Values estimated by a neural network for real and hypothetical materials:

(10-11)-oriented TaNb2Te5 surface (P63/mmc, no. 194) by ML-r²SCAN → work function 4.6 eV
Hf3ZrN4 (P-42m) by ML-HSE06 → estimated band gap 0.0 eV